# ML estimates for possibly hypothetical materials (not first-principles results)

Al2O3 with a Ta3Cr overlayer by ML-r²SCAN (remark: a learned potential made the glass; this method failed a lab check) → effective workfunction Φ_eff 3.87 eV
Ge3PtSe4(100) in P42/m, from the bulk band edges by ML-HSE06 → ionisation energy 5.39 eV
Li2CN2 in I4/mmm, cobalt on the lithium site by ML-HSE06 (remark: further charges may be stable) → charge-state transition level (0/-) referenced to the VBM 4.54 eV
Pt(001) on MgSiN2(100) (β-NaFeO2 structure) by ML-r2SCAN+rVV10 with HSE06 band edges → Schottky barrier to the conduction band 3.65 eV